A fitted model's guesses for real and hypothetical materials

Calculations on AgGa5Se8 (space group P-42m) with ML-HSE yield a birefringence of 0.02.